Estimates for ideal, clean interfaces

compound  functional  remark  W_sep [J/m^2]
tetragonal Sr4As2O(101) deposited on trigonal CaMg2Sb2(10-11)  ML-predicted r²SCAN+rVV10  -  1.2
orthorhombic IrSi(101) deposited on TiSi2(001) (Fddd)  ML-predicted r²SCAN+rVV10  -  3.3
Sr(001) bonded to Ta-ended TaN(0001) (tungsten carbide type)  ML-predicted r²SCAN+rVV10  this method has passed no lab check, and failed one on pairs that react  2.1
hexagonal V2AlC(10-10) deposited on tetragonal CuAl2(211)  ML-predicted r²SCAN+rVV10  -  2.5
hexagonal NbN(10-10) deposited on L10 MnPt(101)  ML-predicted r²SCAN+rVV10  -  2.5
monoclinic Ni3Sn4(001) deposited on L12 ThRh3(110)  ML-predicted r²SCAN+rVV10  -  3.5
C2/m NbTe2(20-1) on Pm-3m ZrIr3(111)  ML-predicted r²SCAN+rVV10  -  1.9
P42/mnm IrO2(100) on Fm-3m Co2FeAl(110)  ML-predicted r²SCAN+rVV10  -  3.4
tetragonal MoSi2(001) deposited on rock-salt NdSb(100)  ML-predicted r²SCAN+rVV10  -  1.8
trigonal SiTe2(10-10) deposited on fergusonite NdNbO4(22-1)  ML-predicted r²SCAN+rVV10  this method failed a lab check: work of separation  0.5
Fd-3m HfW2(100) on P-4m2 Si3Ge(112) [diamond structure (110)]  ML-predicted r²SCAN+rVV10  this method failed a lab check: work of separation  4.6
β-W(110) deposited on cubic Ca3SnO(110)  ML-predicted r²SCAN+rVV10  this method failed a lab check: work of separation  2.4